| formula | symmetry | theory | constringence |
|---|---|---|---|
| hexagonal YGaO3 | P63cm, hexagonal | ML-r²SCAN with independent particles and HSE06's gap | 42.9 |
| tetragonal K2MgH2F2 | I4/mmm, tetragonal | ML-r²SCAN shifted to the HSE06 gap | 40.2 |
| monoclinic Ge6H5Y3O3 | P21/c, monoclinic | ML-r²SCAN+rVV10 shifted to the HSE06 gap | 7.3 |
| trigonal barium nickel tantalate | P-3m1, trigonal | ML-r²SCAN+U shifted to the HSE06 gap | 34.8 |
| tetragonal lutetium tantalate | I41/a, tetragonal | ML-r²SCAN shifted to the HSE06 gap | 45.5 |
| rhombohedral ZnNi2V2O8 | R-3, rhombohedral | ML-r²SCAN+U shifted to the HSE06 gap | 18.9 |
| C18H24VAs14O6 | R-3 | ML-r²SCAN+rVV10 shifted to the HSE06 gap | 17.4 |
| SrSiV2O8 | C2/m | ML-r²SCAN shifted to the HSE06 gap | 27.5 |
| monoclinic Sr2CuZnCr2F14 | C2/c, monoclinic | ML-r²SCAN+U shifted to the HSE06 gap | 75 |
| triclinic Mg13Si13H42Br2O4 | P-1, triclinic | ML-r²SCAN+rVV10 shifted to the HSE06 gap | 14.8 |
| monoclinic C13H13NO5 | Pc, monoclinic | ML-r²SCAN shifted to the HSE06 gap | 17.4 |
| orthorhombic Ir2MoO4(PO4)2 | Pbcn, orthorhombic | ML-r²SCAN shifted to the HSE06 gap | 7.4 |
| triclinic cesium aluminate | P-1, triclinic | ML-r²SCAN shifted to the HSE06 gap | 56.6 |
| BaNiF6 | C2/m | ML-r²SCAN+U shifted to the HSE06 gap | 22.9 |
| monoclinic CH2BiN5 | P21/c, monoclinic | ML-r²SCAN+rVV10 shifted to the HSE06 gap | 13.3 |
| (H3S)2C2S2N8 | C2/m | ML-r²SCAN+rVV10 shifted to the HSE06 gap | 16.6 |
| tetragonal GdBiO2Br2 | P4mm, tetragonal | ML-r²SCAN+rVV10 shifted to the HSE06 gap | 21.2 |
| rhombohedral CrTa3(AsO4)6 | R3, rhombohedral | ML-r²SCAN+U shifted to the HSE06 gap | 36.8 |
| NaCdZr2F11 | P21/m | ML-r²SCAN shifted to the HSE06 gap | 78 |
| Sr8Y6OF32 | R-3 | ML-r²SCAN shifted to the HSE06 gap | 89 |
| tetragonal ordered RbHg0.5Mg0.5F3 | P4/mmm, tetragonal | ML-r²SCAN shifted to the HSE06 gap | 58.6 |
| monoclinic BaHf(AsO4)2 | C2/m, monoclinic | ML-r²SCAN shifted to the HSE06 gap | 52.9 |
| Na4BeI4 | P-43n | ML-r²SCAN+rVV10 shifted to the HSE06 gap | 22.3 |
| Li3CaVN3 | R-3 | ML-r²SCAN shifted to the HSE06 gap | 11.7 |